1L-MoSe2–amorphous GaO1.29N0.14 interface | ML-r2SCAN with hybrid band edges (remark: a learned potential made the glass; this method failed a lab check) | electron barrier -0.3 eV
Ba2In2Ge2As [C2/m, #12], neutral V_Ba center, Ba-rich limit | ML-r2SCAN meta-GGA | formation energy 3.6 eV
BeCr3Te4 [P-43m, #215], neutral V_Cr center, Cr-rich limit | ML-r2SCAN meta-GGA | formation energy 0.5 eV
Ni(OH)2 [C2/c] | ML-r2SCAN+U | mean electron effective mass 0.9 m_e